YRh₂PdGa₄ intermetallic (space group No. 166)
functional: ML-hybrid DFT (HSE06)
estimated energy band gap: 0.00 eV